Rough figures, taken from calculations and perturbed at random

Compound; Space group; Case; Functional; Remark; Result
alpha-gallium nitride; -; nearest-neighbor C_{N}–C_{Ga} pair; approximate DFT-HSE06; "the host may rearrange around C_Ga–C_N(+4); C_Ga–C_N(+4) may not be converged; the host may rearrange around C_Ga–C_N(+3)"; (+4/+3) defect level below the bottom of the conduction band 3.23 eV
monoclinic gallium(III) oxide; -; nearest-neighbor Li_{i}–Li_{Ga} pair; approximate DFT-HSE06; -; complex binding energy for neutral pair from neutral constituents (energy released on pairing) 4.12 eV
4H-silicon carbide; -; nearest-neighbor F_{i}–Mg_{Si} pair; approximate DFT-HSE06; -; (0/−1) defect level above the top of the valence band 0.75 eV
monoclinic zirconium dioxide; -; nearest-neighbor Ti_{Zr}–Ca_{Zr} pair; approximate DFT-HSE06; -; (−2/−3) defect level above the top of the valence band 4.39 eV
monoclinic hafnia; -; migration of the palladium interstitial, q = 0; approximate DFT-r2SCAN; -; energy barrier for migration within the (1 0 0) plane 2.42 eV
diamond cubic silicon; Fd-3m, no. 227; nearest-neighbor O_{i}–O_{i} pair; approximate DFT-HSE06; -; complex binding energy for EF = Ev + Eg/2 (energy released on pairing) 0.53 eV
alpha-quartz SiO2; P3221; interstitial Na; approximate DFT-HSE06; the host may rearrange around Na_i(-1); (+1/−1) defect level above the top of the valence band 7.14 eV
hexagonal lanthana; -; diffusion of oxygen-site nitrogen via oxygen vacancies, q = -1; approximate DFT-r2SCAN; At the highest saddle the closed shell isn't the lowest electronic state; energy barrier for migration within the (0 0 1) plane 1.98 eV